Estimated by a model fitted to DFT

Nb<sub>3</sub>Pt (110) covered by CuSe<sub>2</sub> (010) / estimated r2SCAN+rVV10 / work of separation: 3.88 J/m²
Sr<sub>2</sub>NI (10-14) covered by fcc Co (111) / estimated r2SCAN+rVV10 (remark: this method failed a lab check: work of separation) / work of separation: 0.93 J/m²